Estimates for ideal, clean interfaces

I-42d CuPN2(101) on I4/mmm Ca4As2O(001) was studied in estimated r²SCAN+rVV10, where its work of separation (WoS) equals 2.2 J m⁻².
Within estimated r²SCAN+rVV10, a film of Th(111) on TaSe3(10-1) is found to have a work of separation (WoS) of 2.2 J m⁻².
Within estimated r²SCAN+rVV10, a film of Ta3AlC2(0001) on CdSiAs2(110) (remark: this method failed a lab check: work of separation) is found to have a work of separation (WoS) of 2.9 J m⁻².
Within estimated r²SCAN+rVV10, the Re(0001)/SrMoO3(110) interface (remark: this method has passed no lab check, and failed one on pairs that react) is found to have an interfacial cleavage energy of 2.5 J m⁻².